1. VNi3 (112) on a SrZn2P2 (10-11) substrate: ML-r2SCAN+rVV10 with HSE06 band edges (remark: this method failed a lab check) electron barrier height 0.46 eV